A fitted model's guesses:

formula & space group & system & method & remark & result \\
\hline
Pt (111) bonded to KCl (001) & - & - & ML-r2SCAN+rVV10 with HSE06 band edges & - & φBn 3.73 eV \\
Hg4TeS3 & I-42m & - & ML-r2SCAN+rVV10 & - & ΔEf -0.18 eV atom⁻¹ \\
Au2La3 & I4/mmm & (100) surface plane & ML-r2SCAN & - & r²SCAN adsorption energy of H -0.86 eV \\
amorphous La39Si37Ta18Y6 oxide & - & - & ML-r2SCAN & a learned potential made the glass & εs 14.8 \\
Zr2GeO6 & P21/c & (001) surface plane & ML-r2SCAN & - & ionization potential (IP) 7.64 eV \\
Al5As3Se3 & Pmm2 & at 300 kelvin & ML-r2SCAN+rVV10 & - & monoisotopic lattice thermal conductivity 17.0 W m⁻¹ K⁻¹ \\
amorphous germanium aluminum titanium oxide (Ge0.85Al0.09Ti0.06O1.955) & - & - & ML-r2SCAN & a learned potential made the glass & predicted bandgap energy with band tails included 3.69 eV \\
TiCu2Al on diamond(110) & - & - & ML-r2SCAN & - & energy per unit interface area 3.33 J/m² \\